All values below are estimates from a machine-learned model of what the named method would give, not calculations or measurements. Some random noise has been added.

For reference, the estimated r2SCAN interface segregation energy for an extra Sc atom between lattice sites where Ca5Ge3 meets SiGe(110) (remark: an idealized interface) is -2.0 eV.
If you need the pair binding energy for interstitial Ag paired with Co occupying one Ge site at nearest-neighbour distance in germanium (remark: all defects neutral), estimated HSE06 gives 1.5 eV.
What does estimated r2SCAN give for the segregation energy per atom (most stable interface position minus a position inside the semiconductor) of Mg occupying one Ge site at the Sc (hcp)/Ge(001) interface (remark: an idealized interface)? -1.1 eV.
With the estimated r2SCAN+rVV10 functional, the relaxed separation work for TiAl(101) deposited over 9.2e14 atoms/cm² of S on tetragonal zirconia-type HfO2(001) (remark: this method failed a lab check: a work of adhesion's change between two substrates) works out to 1.11 J/m².
For the first-neighbour pair formed by one C atom in place of a host P atom and the Mn_Ga substitutional defect in GaP, we find the estimated HSE06 pair binding energy (neutral charge states, negative if unbound) to be 0.1 eV.
In this work, the binding energy (energy released when two neutral defects form a neutral pair) for Be at a site normally held by Si and a vacancy on the Ge sublattice in adjacent positions in the SiGe lattice at the estimated HSE06 level is 0.8 eV.
